Surrogate-model predictions

formula; functional; remark; work of separation [J/m^2]
Cr(110)/Bi2O3(−101) interface; ML-r²SCAN+rVV10; this method failed a lab check: a work of adhesion's change between two substrates; 2.09